Surrogate-model predictions

Within ML-estimated r2SCAN+rVV10, Fm-3m Co2FeAl(110) on P42/mnm RuIn3(101) (remark: this method failed a lab check: work of separation) is found to have an interfacial work of separation of 2.6 J/m^2.
Within ML-estimated r2SCAN+rVV10, Mo3Ge (111) (Pm-3n) on a RbSmS2 (0001) (R-3m) substrate (remark: this method failed a lab check: work of separation) is found to have an interfacial work of separation of 0.4 J/m^2.
Within ML-estimated r2SCAN+rVV10, Ba3P4 (010) (Fdd2) on a Sr2NBr (10-14) (R-3m) substrate is found to have an interfacial work of separation of 0.5 J/m^2.
MgF2 (110) (P4_2/mnm) on an InGaSb2 (100) (P-4m2) [zincblende (110)] substrate was studied in ML-estimated r2SCAN+rVV10, where its interfacial work of separation equals 0.6 J/m^2.
Within ML-estimated r2SCAN+rVV10, Pm-3m MgPd(110) on Im-3m Ra(100) is found to have an interfacial work of separation of 1.2 J/m^2.
Cu (100) (Fm-3m) on a Li (100) (Im-3m) substrate was studied in ML-estimated r2SCAN+rVV10, where its interfacial work of separation equals 2 J/m^2.
Within ML-estimated r2SCAN+rVV10, CoB (210) (Pnma) on an AlGaAs2 (100) (P-4m2) [zincblende (110)] substrate (remark: this method failed a lab check: work of separation) is found to have an interfacial work of separation of 1.9 J/m^2.
Within ML-estimated r2SCAN+rVV10, P4/mmm CoPt(101) on Cmcm LaRh(111) is found to have an interfacial work of separation of 3.1 J/m^2.
HoHg (111) (Pm-3m) on a Ti2AlN (0001) (P6_3/mmc) substrate was studied in ML-estimated r2SCAN+rVV10, where its interfacial work of separation equals 3.2 J/m^2.
Within ML-estimated r2SCAN+rVV10, HfS2 (0001) (P-3m1) on a ZnF2 (100) (P4_2/mnm) substrate is found to have an interfacial work of separation of 0.2 J/m^2.
the La (111)–B-terminated ScB2 (11−21) (aluminium diboride type) interface was studied in ML-estimated r2SCAN+rVV10 (remark: this method has passed no lab check, and failed one on pairs that react), where its interfacial work of separation equals 3.6 J/m^2.
Within ML-estimated r2SCAN+rVV10, Mo2C (010) (Pbcn) on a Ti3Ge (110) (I-4) substrate is found to have an interfacial work of separation of 5.3 J/m^2.
Within ML-estimated r2SCAN+rVV10, Sb2Te (0001) (P-3m1) on a Rb2CaH4 (001) (I4/mmm) substrate (remark: this method failed a lab check: work of separation) is found to have an interfacial work of separation of 0.2 J/m^2.
Rh(111) on Ti2N(110) (anti-rutile structure) was studied in ML-estimated r2SCAN+rVV10 (remark: this method has passed no lab check, and failed one on pairs that react), where its interfacial work of separation equals 4.6 J/m^2.
Within ML-estimated r2SCAN+rVV10, Ti3AlN (110) (Pm-3m) on a Pt (100) (Fm-3m) substrate is found to have an interfacial work of separation of 6.8 J/m^2.
Ni(111) on Si2N2O(110) (sinoite structure) was studied in ML-estimated r2SCAN+rVV10 (remark: this method failed its lab check), where its interfacial work of separation equals 2.1 J/m^2.